Machine-learning estimates, not calculations

Task: estimate the ML-estimated r²SCAN+rVV10 result for TiRu (110) [Pm-3m] grown on LuIr2 (110) [Fd-3m].
Answer: work of separation per unit area 4.88 J/m2

Q: What does ML-estimated r²SCAN+rVV10 give for IrO2 (100) [P42/mnm] grown on ZnSe2 (110) [Pa-3] (remark: this method failed a lab check: work of separation)?
A: The work of separation per unit area is 1.59 J/m2.

Task: estimate the ML-estimated r²SCAN+rVV10 result for Mg (10-11) [P63/mmc] grown on TiSi2 (111) [Fddd].
Answer: work of separation per unit area 1.6 J/m2

Q: What does ML-estimated r²SCAN+rVV10 give for Ta2C (0001) [P-3m1] grown on GaN (10-10) [P63mc] (remark: this method failed a lab check: work of separation)?
A: The work of separation per unit area is 3.96 J/m2.

Q: What does ML-estimated r²SCAN+rVV10 give for LaSb (100) [Fm-3m] grown on Bi12GeO20 (100) [I23] (remark: this method failed a lab check: work of separation)?
A: The work of separation per unit area is 1.18 J/m2.

Task: estimate the ML-estimated r²SCAN+rVV10 result for Ca (001) on an anti-anatase-type Mo2N (001) substrate (remark: this method has passed no lab check, and failed one on pairs that react).
Answer: interface separation energy 1.76 J/m2

Task: estimate the ML-estimated r²SCAN+rVV10 result for P63/mmc NiSb(0001) on Fm-3m Al(100).
Answer: work of separation per unit area 3.07 J/m2

Q: What does ML-estimated r²SCAN+rVV10 give for Ag (001) on a rock salt-type NbN (110) substrate (remark: this method has passed no lab check, and failed one on pairs that react)?
A: The interface separation energy is 2.2 J/m2.